Machine-learning estimates, not calculations

With ML-predicted r2SCAN+rVV10, we obtain for TiC(100) [Fm-3m]/YInO$_{3}$(10-10) [P6$_{3}$cm] (remark: this method failed a lab check: work of separation) a work of separation of 1.16 J/m².
With ML-predicted r2SCAN+rVV10, we obtain for Fddd TiSi2(111) on R-3m RbSmS2(11-20) (remark: this method failed a lab check: work of separation) a work of separation of 0.84 J/m².
With ML-predicted r2SCAN+rVV10, we obtain for Sc$_{2}$C(01-11) [P-3m1]/MoSi$_{2}$(001) [I4/mmm] a work of separation of 3.86 J/m².
With ML-predicted r2SCAN+rVV10, we obtain for Y(0001) on TiAl-ended Ti3AlC(001) (antiperovskite structure) (remark: this method has passed no lab check, and failed one on pairs that react) a work of separation of 2.49 J/m².
Calculations on Rh(001) on MoO2(010) (tugarinovite structure) with ML-predicted r2SCAN+rVV10 (remark: this method has passed no lab check, and failed one on pairs that react) yield a work of separation of 2.32 J/m².
Calculations on Er(10-11) [P6$_{3}$/mmc]/Rb$_{2}$CaH$_{4}$(001) [I4/mmm] with ML-predicted r2SCAN+rVV10 (remark: this method failed a lab check: work of separation) yield a work of separation of 0.63 J/m².
With ML-predicted r2SCAN+rVV10, we obtain for CrB-type VB(111) with a Ce(111) overlayer (remark: this method has passed no lab check, and failed one on pairs that react) a work of separation of 3.33 J/m².
With ML-predicted r2SCAN+rVV10, we obtain for Fm-3m Co(110) on I-42d CuAlSe2(101) (remark: this method failed a lab check: work of separation) a work of separation of 1.75 J/m².
With ML-predicted r2SCAN+rVV10, we obtain for Sb(0001) [R-3m]/V$_{8}$N(100) [P4$_{2}$/mnm] a work of separation of 2.21 J/m².
With ML-predicted r2SCAN+rVV10, we obtain for TaP(001) [I4$_{1}$md]/AgGaSe$_{2}$(110) [I-42d] (remark: this method failed a lab check: work of separation) a work of separation of 2.62 J/m².
Calculations on Zr$_{5}$Si$_{3}$(10-10) [P6$_{3}$/mcm]/Sr$_{2}$ZnN$_{2}$(001) [I4/mmm] with ML-predicted r2SCAN+rVV10 (remark: this method failed a lab check: work of separation) yield a work of separation of 2.38 J/m².
With ML-predicted r2SCAN+rVV10, we obtain for Fd-3m Gd2Sn2O7(110) on P-3m1 La2O2S(0001) a work of separation of 0.94 J/m².
Calculations on NiAs(10-10) [P6$_{3}$/mmc]/Te(10-10) [P3$_{1}$21] with ML-predicted r2SCAN+rVV10 (remark: this method failed a lab check: work of separation) yield a work of separation of 0.46 J/m².
With ML-predicted r2SCAN+rVV10, we obtain for Ti$_{2}$C(110) [Fd-3m]/NbSe$_{2}$(0001) [P6$_{3}$/mmc] a work of separation of 2.68 J/m².
Calculations on Fm-3m CeO2(110) on Fm-3m ThO2(110) with ML-predicted r2SCAN+rVV10 yield a work of separation of 2.7 J/m².
With ML-predicted r2SCAN+rVV10, we obtain for P21/c MoO2(010) on P6222 NbSi2(0001) a work of separation of 2.15 J/m².